At the ML-r²SCAN+rVV10 level, LiCeNaPo3 (space group Cmcm, orthorhombic) shows a hole effective mass along the c axis of 1.57 mₑ.

According to ML-r²SCAN+rVV10, SnSr2Te4 (space group Ama2, orthorhombic) has a hole effective mass along the c axis of 1.42 mₑ.

According to ML-DFT (r2SCAN), ZrH2O (space group R3m, rhombohedral) has a hole effective mass along the c axis of 1.23 mₑ.

At the ML-DFT (r2SCAN) level, SnBe2CaSrN4 (space group P-1, triclinic) shows a hole effective mass along the c axis of 1.80 mₑ.

At the ML-DFT (r2SCAN) level, AuLaSe2 (space group P63/mmc, hexagonal) shows a hole effective mass along the c axis of 0.57 mₑ.

At the ML-DFT (r2SCAN) level, SnNa (space group I41/acd, tetragonal) shows a hole effective mass along the c axis of 0.42 mₑ.

According to ML-r²SCAN+U, MgZnMnF6 (space group P-31c) has a hole effective mass along the c axis of 8.2 mₑ.

According to ML-r²SCAN+rVV10, Bi2Sr2Ba2O (space group P63/mmc, hexagonal) has a hole effective mass along the c axis of 0.37 mₑ.

At the ML-r²SCAN+rVV10 level, Rb2O (space group R-3m) shows a hole effective mass along the c axis of 4.9 mₑ.

At the ML-r²SCAN+U+rVV10 level, WFr2SCl5 (space group I4mm, tetragonal) shows a hole effective mass along the c axis of 8.0 mₑ.

At the ML-DFT (r2SCAN) level, VSr3N3 (space group Cmcm, orthorhombic) shows a hole effective mass along the c axis of 1.23 mₑ.

According to ML-r²SCAN+U, VLuCa2O5 (space group Cc, monoclinic) has a hole effective mass along the c axis of 7.3 mₑ.